Learned estimates of DFT results for real and hypothetical materials (not simulated directly)

We ran ML-r²SCAN on the amorphous SiO2/HfO2 interface modified by an oxide layer of 50 at.% Mg and 50 at.% Pr on a cation basis (remark: a learned potential made the glass; this method failed a lab check; the HfO2 is largely crystalline) and found that its V_th shift is -0.495 V.

When the amorphous SiO2/HfO2 interface modified by an oxide layer of 50 at.% Bi and 50 at.% Rb on a cation basis is calculated with ML-r²SCAN (remark: a learned potential made the glass; this method failed a lab check; the HfO2 is largely crystalline), the V_th shift is -1.466 V.

We ran ML-r²SCAN on the amorphous SiO2/HfO2 interface modified by an oxide layer of 75 at.% Zr and 25 at.% Hg on a cation basis (remark: a learned potential made the glass; this method failed a lab check; the HfO2 is largely crystalline) and found that its V_th shift is -0.457 V.

When the amorphous SiO2/HfO2 interface modified by an oxide layer of 75 at.% Pb and 25 at.% Ti on a cation basis is calculated with ML-r²SCAN (remark: a learned potential made the glass; this method failed a lab check; the HfO2 is largely crystalline), the V_th shift is -0.736 V.

We ran ML-r²SCAN on the amorphous SiO2/HfO2 interface modified by an oxide layer of 50 at.% Po and 50 at.% Tl on a cation basis (remark: a learned potential made the glass; this method failed a lab check; the HfO2 is largely crystalline) and found that its V_th shift is -1.038 V.

When the amorphous SiO2/HfO2 interface modified by an oxide layer of 75 at.% Ca and 25 at.% Ra on a cation basis is calculated with ML-r²SCAN (remark: a learned potential made the glass; this method failed a lab check; the HfO2 is largely crystalline), the V_th shift is -0.991 V.

When amorphous SiO2/HfO2 with an oxide layer of 50% Nb and 50% Sr is calculated with ML-r²SCAN (remark: a learned potential made the glass; this method failed a lab check; the HfO2 is largely crystalline), the V_th shift is -0.678 V.

We ran ML-r²SCAN on ThO_x-inserted amorphous SiO2/HfO2 at a cation dose of 10.9×10¹⁴ cm⁻² (remark: a learned potential made the glass; this method failed a lab check; the HfO2 is largely crystalline) and found that its V_th shift is -0.413 V.